YTa5Ti4CN10 (I4/m) was studied in ML-r2SCAN meta-GGA, where its bulk modulus equals 297 GPa.
BaCdGe (Pnma) was studied in ML-r2SCAN meta-GGA, where its bulk modulus equals 40.4 GPa.
Zr₉V₄Se (Cmcm) was studied in ML-r2SCAN meta-GGA, where its bulk modulus equals 97 GPa.
Within ML-r2SCAN meta-GGA, Mo₃Rh₂Ir₃ (Pmmm) is found to have a bulk modulus of 326 GPa.
Within ML-r2SCAN meta-GGA, Pd₆Ag₂P (Fm3̄m) is found to have a bulk modulus of 155 GPa.
CuMg₃₀GaTi₈N₃₂ (P2₁/m) was studied in ML-r2SCAN meta-GGA, where its bulk modulus equals 149 GPa.
Within ML-r2SCAN meta-GGA, MgAl3Pd3Pt (P-31m) is found to have a bulk modulus of 152 GPa.
La₄Ga₃Al (I4/mcm) was studied in ML-r2SCAN meta-GGA, where its bulk modulus equals 51.5 GPa.
Within ML-r2SCAN meta-GGA, Ca₂Y₂AlZn₆RhAu₈ (P4mm) is found to have a bulk modulus of 95 GPa.
Within ML-r2SCAN meta-GGA, WCrAl2 (P4mm) is found to have a bulk modulus of 167 GPa.
Within ML-r2SCAN meta-GGA, Co13Cu2 (P-1) is found to have a bulk modulus of 203 GPa.
Li₃Y₅Zn₂Si₁₂Au₂ (P6̄m2) was studied in ML-r2SCAN meta-GGA, where its bulk modulus equals 88 GPa.
Within ML-r²SCAN+rVV10, Lu₄MgSe₂ (R3̄m) is found to have a bulk modulus of 60 GPa.
Within ML-r2SCAN meta-GGA, CsTlTe (C2/m) is found to have a bulk modulus of 11.7 GPa.
Within ML-r²SCAN+rVV10, BaLa6CeAs7S (P4/mmm) is found to have a bulk modulus of 67 GPa.
Dy₅Al₃O₁₂ (Ia3̄d) was studied in ML-r2SCAN meta-GGA, where its bulk modulus equals 165 GPa.